| Crystal | Space group | Functional | σ$_{abs}$/V for a small spherical nanoparticle in water at λ = 700–1350 nm [μm²/μm³] |
|---|---|---|---|
| ordered Hf$_{0.2}$Ti$_{0.8}$Al | P4/mmm, #123 | ML-r²SCAN | 6.26 |
| Y$_{5}$Au$_{2}$Ca | Immm, #71 | ML-r²SCAN | 6.03 |
| GaDySb | Pnma, #62 | ML-r²SCAN | 5.39 |
| Cr$_{15}$NbZr$_{6}$Sr$_{2}$Si$_{6}$ | Immm, #71 | ML-r²SCAN | 4.35 |
| Ba$_{2}$SbMo$_{3}$RhN$_{3}$O$_{9}$ | P4/mmm, #123 | ML-r²SCAN | 12.7 |
| Y7Pd3 | P63mc | ML-r²SCAN | 5.88 |
| PrIn2Te4 | Cmcm | ML-r²SCAN | 5.04 |
| PbHf$_{7}$Ca$_{7}$Li$_{4}$ | Pc, #7 | ML-r²SCAN | 5.61 |
| W$_{3}$SnAg$_{3}$Fe$_{9}$ | Imma, #74 | ML-r²SCAN | 4.15 |
| Bi$_{2}$O$_{5}$Lu | Cmc2$_{1}$, #36 | ML-r²SCAN | 9.6 |
| ordered Cs$_{0.5}$Na$_{1.5}$MnNiS$_{4}$ | Fddd, #70 | ML-r2SCAN+rVV10 | 6.42 |
| La4MgAgNi2 | R-3m | ML-r²SCAN | 6.50 |
| Y$_{8}$InCu$_{2}$AsPd$_{12}$ | R$\bar{3}$m, #166 | ML-r²SCAN | 6.52 |
| Ca$_{6}$Si$_{4}$As$_{2}$Pt$_{15}$ | I4mm, #107 | ML-r²SCAN | 4.78 |
| Zr$_{6}$Ge$_{2}$N | P4$_{2}$/mnm, #136 | ML-r²SCAN | 5.38 |
| Zn$_{5}$MoBa$_{2}$ | Cmcm, #63 | ML-r²SCAN | 5.04 |
| Sr3Ag4Cu2 | C2/m | ML-r²SCAN | 8.38 |
| Ag$_{7}$Au$_{5}$Ba | Imm2, #44 | ML-r²SCAN | 3.04 |
| Pd$_{4}$SrAs$_{12}$ | Im$\bar{3}$, #204 | ML-r²SCAN | 6.16 |
| Ga$_{2}$IrSc | Cmcm, #63 | ML-r²SCAN | 5.93 |
| CaAu4Ga2In | R-3m | ML-r²SCAN | 2.72 |
| Pd$_{6}$PaHf | Pmm2, #25 | ML-r²SCAN | 4.57 |
| NbMgSe$_{3}$ | P$\bar{1}$, #2 | ML-r2SCAN+rVV10 | 4.67 |
| Ge$_{12}$Zn$_{3}$Ga | P4/mmm, #123 | ML-r²SCAN | 3.57 |